Surrogate-model predictions

{"compound": "cubic HfC (100) grown on cubic Cs2PbCl6 (100)", "method": "estimated r2SCAN+rVV10", "remark": "this method failed a lab check: work of separation", "work of separation [J/m²]": 0.3}
{"compound": "MAX-phase Ti2GaN (10-10) grown on tetragonal W2B (101)", "method": "estimated r2SCAN+rVV10", "work of separation [J/m²]": 2.8}
{"compound": "film of AgMg (110) on ZnF2 (110)", "method": "estimated r2SCAN+rVV10", "remark": "this method failed a lab check: a work of adhesion's change between two substrates", "work of separation [J/m²]": 1}
{"compound": "cubic Yb (100) grown on triclinic CaGe2O5 (010)", "method": "estimated r2SCAN+rVV10", "remark": "this method failed a lab check: work of separation", "work of separation [J/m²]": 1.1}
{"compound": "bcc Li (110) grown on hexagonal Ru2B3 (10-10)", "method": "estimated r2SCAN+rVV10", "work of separation [J/m²]": 2.9}
{"compound": "P63/mmc Os(0001) on Fddd RuAl2(001)", "method": "estimated r2SCAN+rVV10", "remark": "this method failed a lab check: work of separation", "work of separation [J/m²]": 4.9}
{"compound": "cubic FeNi3 (111) grown on hexagonal Li3P (0001)", "method": "estimated r2SCAN+rVV10", "remark": "this method failed a lab check: work of separation", "work of separation [J/m²]": 1.5}
{"compound": "cubic GaSb (111)A grown on hexagonal SrCuAs (11-20)", "method": "estimated r2SCAN+rVV10", "work of separation [J/m²]": 1.1}